crystal & space group & system & method & formation energy [eV] \\
\hline
hexagonal TiVGaC & P6_3mc & neutral Va_C, C-rich & ML-r2SCAN & 3.12 \\